Compound & Space group & Case & Functional & Remark & Result \\
\hline
non-crystalline Al$_{29.9}$Ti$_{8.4}$O$_{61.7}$ & - & - & ML-r2SCAN+rVV10 & a learned potential made the glass & formation energy E$_{f}$ -3.25 eV atom⁻¹ \\
orthorhombic copper scandium tin sulfide (CuScSnS$_{3}$) & Pnma, orthorhombic & - & ML-r²SCAN & - & electronic dielectric permittivity ε$_{el}$ (r2SCAN meta-GGA) 10.1 \\
non-crystalline Al$_{29.4}$K$_{9.8}$P$_{3.4}$O$_{57.4}$ & - & - & ML-r2SCAN+rVV10 & a learned potential made the glass & formation energy E$_{f}$ -3.00 eV atom⁻¹ \\
trigonal WRu$_{2}$Se$_{2}$S$_{4}$ & P3m1, trigonal & - & ML-r2SCAN and r2SCAN+rVV10 & - & low-frequency dielectric constant 12.6 \\
WSSe monolayer (S side down)/Cu$_{3}$Au(111) & - & - & ML-r2SCAN+rVV10 & - & unrelaxed W$_{sep}$ 0.72 J/m2 \\
GaAs$_{1-x}$Sb$_{x}$ (x = 0.625)/InP$_{1-x}$Sb$_{x}$ (x = 0.5) heterojunction, coherently strained to (001)-oriented GaAs & - & - & ML-HSE06 with spin–orbit coupling & this method failed a lab check & electron barrier from GaAs$_{0.375}$Sb$_{0.625}$ into InP$_{0.5}$Sb$_{0.5}$ -0.45 eV \\
trigonal titanium niobium rhenium boride (Ti$_{4}$Nb$_{3}$Re$_{2}$B$_{12}$) & P-3m1, trigonal & (0001) face & ML-RPBE & - & H adsorption energy (RPBE) -0.79 eV \\
P63/mmc Ti(10-10) on P2/c YTaO4(001) & - & - & ML-r2SCAN+rVV10 with HSE06 band edges & this method failed a lab check & electron barrier height 1.13 eV \\
triclinic Sr$_{4}$Lu$_{3}$Ti$_{4}$Fe$_{2}$O$_{18}$ & P-1, triclinic & - & ML-r2SCAN+U & - & shear elastic modulus 81 GPa \\
TiGaCoO4 & R3c & - & ML-r²SCAN & - & low-frequency dielectric constant 24.6 \\
cubic Ir(111)/pyroxene-type BiGaO$_{3}$(100) stack & - & - & ML-r2SCAN+rVV10 & this method failed a lab check & interface separation energy 1.49 J/m2 \\
orthorhombic neodymium copper oxide (Nd$_{2}$Cu$_{2}$O$_{5}$) & Pnma, orthorhombic & - & ML-r²SCAN & 4f levels left out & predicted band gap 0.93 eV \\
triclinic BaTi$_{4}$InSb$_{3}$O$_{15}$ & P1, triclinic & - & ML-r²SCAN & - & α$_{V}$/3 at 300 K 7.0 ppm/K \\
monoclinic Li$_{4}$Au$_{3}$Ni$_{3}$Pu$_{2}$O$_{16}$ & C2, monoclinic & - & ML-r²SCAN & - & shear elastic modulus 41.1 GPa \\
Re3Nb on amorphous Al2O3 & - & - & ML-r²SCAN & a learned potential made the glass; this method failed a lab check & effective work function 4.05 eV \\
monoclinic Ta$_{2}$O$_{5}$(100) contacted by hexagonal AuSn(10-10) & - & - & ML-r2SCAN+rVV10 with HSE06 band edges & this method failed a lab check & electron barrier height 0.27 eV \\
In8SiO14 & Pmc21 & - & ML-r²SCAN & - & formation energy -1.88 eV atom⁻¹ \\
non-crystalline gallium-antimony-selenium (6 at.% Ga, 13 at.% Sb and 81 at.% Se) & - & - & ML-r2SCAN+rVV10 & a learned potential made the glass & formation energy E$_{f}$ -0.08 eV atom⁻¹ \\
hexagonal potassium scandium oxide (KSc$_{3}$O$_{5}$) & P-6m2, hexagonal & at T = 300 K & ML-r²SCAN & - & monoisotopic lattice thermal conductivity 6.8 W m-1 K-1 \\
cubic Hf-Ni compound Hf$_{3}$Ni & Pm-3n, cubic & neutral Hf vacancy defect (VHf), under hafnium-rich conditions & ML-r²SCAN & - & formation energy E$_{f}$ 2.03 eV \\
trigonal ordered Mg$_{0.125}$Cd$_{0.875}$O & P3m1, trigonal & C-on-O substitution (CO) & ML-HSE06 & further charges may be stable & trap level E$_{t}$ − E$_{v}$ (0/+) 1.32 eV \\
tetragonal Cs-Ag compound CsAg & I4$_{1}$md, tetragonal & at T = 300 K & ML-r²SCAN & - & monoisotopic lattice thermal conductivity 0.41 W m-1 K-1 \\
non-crystalline Sn$_{26.7}$Zn$_{9.9}$O$_{63.4}$ & - & - & ML-r2SCAN+rVV10 & a learned potential made the glass & formation energy E$_{f}$ -1.71 eV atom⁻¹ \\
orthorhombic Gd-Pd-Au compound Gd$_{3}$Pd$_{4}$Au$_{4}$ & Immm, orthorhombic & - & ML-r2SCAN, from the Fermi surface & - & mean free-carrier plasma frequency ω$_{pl}$ 3.54 eV \\